Estimated by a model fitted to DFT

surrogate HSE06 gives selenium at a silicon site beside palladium substituting for silicon in diamond cubic Si [Fd-3m] a binding energy of the complex formed via Pd_Si(0) + Se_Si(+2) → Pd_Si–Se_Si(+2) of 1.06 eV.

ML-predicted HSE06 gives Ge(i) with charge +2 in zinc-blende ZnSe an activation energy for migration of 0.81 eV.

ML-predicted HSE06 predicts that Co at an interstitial site in the first coordination shell of In at a site normally held by Ti in anatase TiO2 [I41/amd] has a binding energy for all-neutral constituents of 3.01 eV.

estimated HSE06 gives the Sn_Ga-H_i complex in CuAu-I ordered InGaAs2 (an ordered alloy) a binding energy (positive if they attract) (between neutral defects) of -0.02 eV.